Machine-learned estimates follow: all values approximate what the named method would give, and none is a calculation or measurement. Some random noise has been added.

The value we adopt for the ML-estimated hybrid DFT (HSE06) association energy (positive = bound) for neutral pair from neutral constituents of substitutional Zn on the Ti site neighboring substitutional B on the Ti site in rutile TiO2 is 0.17 eV.
In the ML-estimated hybrid DFT (HSE06) description of the Ni-Au pair (Ni_La–Au_i) in hexagonal La2O3, the binding energy of the complex for neutral defects (positive means attraction) is 2.53 eV.
We report the ML-estimated hybrid DFT (HSE06) pairing energy for neutral pair from neutral constituents (energy released on pairing) for a complex of Fe replacing Al and a Zn interstitial in 2H-aluminum nitride as 3.11 eV.
ML-estimated hybrid DFT (HSE06) puts the binding energy of the complex (neutral defects, positive if bound) for the Sc_i-Ru_i complex in orthorhombic Si2N2O (Cmc2_1, orthorhombic) at 2.4 eV.
Applied to Cl on C's site next to interstitial Ru in 3C-SiC (F-43m), ML-estimated hybrid DFT (HSE06) gives the pairing energy for neutral defects (positive if bound) as 2.14 eV.
With exchange and correlation described by ML-estimated hybrid DFT (HSE06), the E_b for neutral defects (positive if bound) for the phosphorus–sulfur complex (P_N–S_i) in c-BN is 2.0 eV.
The defect-pair binding energy (all species neutral, positive for attraction) obtained with ML-estimated hybrid DFT (HSE06) for a defect pair in MoTe<sub>2</sub> monolayer with carbon occupying one Te site next to hydrogen on the Mo sublattice is 0.9 eV.
Result for Ga-site Pt next to N-site P (Pt_Ga–P_N) in wurtzite gallium nitride, ML-estimated hybrid DFT (HSE06) level, association energy (neutral pair from neutral constituents, energy cost of separating the pair): about 1.7 eV.
We report the ML-estimated hybrid DFT (HSE06) E_bind for neutral defects (energy released on pairing) for gallium replacing indium next to carbon replacing oxygen in cubic indium sesquioxide as about 0.25 eV.
